Surrogate-model predictions

{"formula": "P3121 GaAsO4(0001) on P-3m1 SrMg2Bi2(0001)", "xc": "ML-predicted r²SCAN+rVV10", "work of separation [J/m²]": 2.3}
{"formula": "B2 ErMg(111) on an orthorhombic RuB2(100) substrate", "xc": "ML-predicted r²SCAN+rVV10", "work of separation [J/m²]": 3.58}
{"formula": "Fd-3m MgRh2O4(100) on P3121 Te(10-10)", "xc": "ML-predicted r²SCAN+rVV10", "work of separation [J/m²]": 1.6}
{"formula": "BeO(11−20)/Cr(110) interface", "xc": "ML-predicted r²SCAN+rVV10", "remark": "this method failed a lab check: a work of adhesion's change between two substrates", "work of separation [J/m²]": 1.2}
{"formula": "hexagonal Be(0001) on a hexagonal CdS(10-10) substrate", "xc": "ML-predicted r²SCAN+rVV10", "remark": "this method failed a lab check: work of separation", "work of separation [J/m²]": 0.92}
{"formula": "bcc Nb(110) on a cubic LaPt2(110) substrate", "xc": "ML-predicted r²SCAN+rVV10", "work of separation [J/m²]": 3.61}
{"formula": "P6/mmm ThNi2(0001) on F-43m ZnSe(111)A", "xc": "ML-predicted r²SCAN+rVV10", "remark": "this method failed a lab check: work of separation", "work of separation [J/m²]": 1.7}
{"formula": "C40 TaGe2(10-11) on a fcc Pt(111) substrate", "xc": "ML-predicted r²SCAN+rVV10", "work of separation [J/m²]": 4}
{"formula": "rhombohedral Pt2Te3(0001) on a B2 ErMg(111) substrate", "xc": "ML-predicted r²SCAN+rVV10", "work of separation [J/m²]": 2.33}
{"formula": "tetragonal TiAl3(001) on a cubic TiRu(110) substrate", "xc": "ML-predicted r²SCAN+rVV10", "work of separation [J/m²]": 4.08}
{"formula": "cubic V3Sb(110) on a cubic CsBr(110) substrate", "xc": "ML-predicted r²SCAN+rVV10", "remark": "this method failed a lab check: work of separation", "work of separation [J/m²]": 0.74}
{"formula": "Imm2 Cu2SnTe3(010) on P-31m Ta2N(11-2-1)", "xc": "ML-predicted r²SCAN+rVV10", "work of separation [J/m²]": 1.9}
{"formula": "fcc Au(110) on a monoclinic NdSe2(100) substrate", "xc": "ML-predicted r²SCAN+rVV10", "remark": "this method failed a lab check: work of separation", "work of separation [J/m²]": 1.09}
{"formula": "CrB-type TaB(001) on a hexagonal Tc(10-11) substrate", "xc": "ML-predicted r²SCAN+rVV10", "work of separation [J/m²]": 5.57}
{"formula": "bcc Ta(100) on a cubic KTaO3(110) substrate", "xc": "ML-predicted r²SCAN+rVV10", "remark": "this method failed a lab check: work of separation", "work of separation [J/m²]": 2.14}
{"formula": "Fm-3m Pd(110) on P42/mnm SnO2(110)", "xc": "ML-predicted r²SCAN+rVV10", "remark": "this method failed a lab check: work of separation", "work of separation [J/m²]": 1.6}